Bi$_{4}$Re$_{2}$O$_{13}$: ML-estimated bandgap = 3.24 electron volts
Y$_{12}$S: ML-estimated melting point = 1400 K
Eu$_{2}$H$_{3}$F: ML-estimated direct gap = 2.66 eV
Zr$_{17}$Ge$_{31}$: ML-estimated Vickers hardness = 6.3 GPa
Mn2.97Ni0.3Si0.97As0.03 (space group P63/mmc): ML-estimated lattice constant c = 6.17 ångströms
KFeBr3: ML-estimated χ = 3.4 eV
hexagonal ZnSnGd (P6$_{3}$mc): ML-estimated a lattice parameter = 0.3766 nm
Nb$_{2}$Ba$_{5}$P$_{2}$O$_{15}$: ML-estimated static dielectric constant = 16.3
Mg$_{0.4}$Zn$_{0.6}$WO$_{4}$: ML-estimated bandgap = 4.33 electron volts
tetragonal Sr$_{0.49}$Ca$_{0.51}$WO$_{4}$ [I4$_{1}$/a]: ML-estimated highest zone-center phonon frequency = 832 cm⁻¹
ScGdTe$_{3}$: ML-estimated static dielectric constant = 24.3
SSb (space group P63/mmc): ML-estimated bandgap = 3.95 electron volts